Estimated by a model fitted to DFT

| compound | space group | case | functional | result |
|---|---|---|---|---|
| MoS2 | - | interstitial Te atoms, q = -2, bulk 2H | ML-predicted HSE06 | migration energy 1.24 eV |
| rock-salt TiC | - | vacancy-assisted Lu on C sites (with V_C) | estimated r2SCAN | migration barrier 5.18 eV |
| fcc Rh | - | Rh-site Zr with an adjacent Rh vacancy | ML-predicted r2SCAN | migration energy 1.93 eV |
| zinc-blende GaP | - | -1 state of mobile interstitial Sb | ML-estimated r2SCAN | activation energy for migration 0.88 eV |
| GaSb | - | C interstitial in the +2 charge state, zinc-blende | ML-HSE06 | diffusion barrier 0.88 eV |
| Si | Fd-3m | diffusing Ag interstitials [+2], diamond-cubic | ML-predicted r2SCAN | activation energy for migration 0.59 eV |
| WSe2 | - | Ge in interstitial configuration with charge -2, bulk 2H | surrogate r2SCAN | migration barrier 1.22 eV |
| bulk 2H-WS2 | - | diffusing Ta interstitials carrying total charge +1 | estimated r2SCAN | activation energy for migration 1.46 eV |
| SiC | F-43m | Nb migration by the vacancy mechanism, 3C, on Si's site, paired with a vacancy of Si, charge +1 | surrogate r2SCAN | activation energy for migration 5.71 eV |
| Y3Al5O12 | Ia-3d | As on interstitial sites in the -1 charge state, garnet | ML-estimated r2SCAN | energy barrier for diffusion (excluding formation) 0.74 eV |
| BAs | - | interstitially diffusing Be in the 0 charge state, zinc-blende | ML-r2SCAN | hopping barrier for long-range diffusion 1.04 eV |
| ZnS | F-43m | migration of interstitial Pt, zinc-blende, charge +1 | surrogate r2SCAN | diffusion barrier 0.47 eV |
| MgO | - | Na interstitial with charge +1, rock-salt | estimated HSE06 | activation energy for migration 1.01 eV |
| monoclinic ZrO2 | - | +2 state of Ge in interstitial configuration | surrogate r2SCAN | migration energy 2.84 eV |
| AlAs | F-43m | Br migration by the vacancy mechanism, zinc-blende, on As's site, paired with a vacancy of As, charge -1 | ML-HSE06 | migration barrier 2.77 eV |
| zinc-blende GaAs | - | substitutional P on the As sublattice diffusing with a As vacancy in charge state -3 | ML-HSE06 | migration energy 2.57 eV |
| litharge-type SnO | - | Be in interstitial configuration with charge +2 | estimated r2SCAN | migration barrier 0.73 eV |
| Cu2O | Pn-3m | Si migration by the interstitial mechanism, cuprite, charge +4 | ML-predicted HSE06 | migration barrier 1.13 eV |
| SiGe | F-43m | migration of interstitial carbon, ordered zinc-blende, charge -2 | ML-HSE06 | migration barrier 0.91 eV |
| La2O3 | - | interstitially diffusing P in charge state +1, hexagonal | ML-estimated r2SCAN | activation energy for migration 1.23 eV |
| bcc Ta | - | Hf_Ta with a neighbouring V_Ta | ML-r2SCAN | migration barrier 1.01 eV |
| zinc-blende CdTe | - | He_int carrying total charge 0 | ML-r2SCAN | migration barrier 0.62 eV |
| rhombohedral LiTaO3 | - | interstitial Ru atom carrying total charge +2 | ML-estimated HSE06 | migration barrier 2.42 eV |
| CaF2 | - | Co on interstitial sites, q = 0, fluorite-type | estimated r2SCAN | activation energy for migration 1.05 eV |